Machine-learning estimates, not calculations

When Pbcn divanadium carbide (010)/P-6m2 LiPd(0001) is calculated with surrogate r2SCAN+rVV10, the separation work is 3.54 J/m².
When P63/mmc Mg(0001) on Pnma GdScO3(100) is calculated with surrogate r2SCAN+rVV10 (remark: this method failed a lab check: work of separation), the separation work is 1.13 J/m².
We ran surrogate r2SCAN+rVV10 on Im-3m Mo(100) on Pm-3m LaZn(100) and found that its separation work is 3.59 J/m².
When AgMg(110) deposited on TiAl-terminated Ti3AlN(001) is calculated with surrogate r2SCAN+rVV10 (remark: this method has passed no lab check, and failed one on pairs that react), the ideal work of separation (W_sep) is 2.11 J/m².
We ran surrogate r2SCAN+rVV10 on Pm-3m PdCu3(100)/I222 Ag2BaSnSe4(001) (remark: this method failed a lab check: work of separation) and found that its separation work is 1.62 J/m².
When P6_3/mmc strontium(0001)/I-4 trinickel phosphide (101) is calculated with surrogate r2SCAN+rVV10, the separation work is 2.2 J/m².
We ran surrogate r2SCAN+rVV10 on Pnma dicobalt silicide (100)/Pnma Sr3SiO(010) (remark: this method failed a lab check: work of separation) and found that its separation work is 1.71 J/m².
When P63/mmc Er(0001) on Pmc21 AlGaN2(010) [wurtzite (10-10)] is calculated with surrogate r2SCAN+rVV10 (remark: this method failed a lab check: work of separation), the separation work is 3.33 J/m².
We ran surrogate r2SCAN+rVV10 on P2_13 cobalt monosilicide (111)/R-3m thallium(I) oxide (0001) (remark: this method failed a lab check: work of separation) and found that its separation work is 1.5 J/m².
We ran surrogate r2SCAN+rVV10 on P2_1/m Pt6Si5(001)/Pnma lead bromide (001) (remark: this method failed a lab check: work of separation) and found that its separation work is 0.73 J/m².
We ran surrogate r2SCAN+rVV10 on P6_3/mmc erbium(10-10)/Pm-3m VTc(111) and found that its separation work is 3.84 J/m².
When antimony(0001) deposited on dititanium nitride (111) is calculated with surrogate r2SCAN+rVV10 (remark: this method has passed no lab check, and failed one on pairs that react), the ideal work of separation (W_sep) is 1.47 J/m².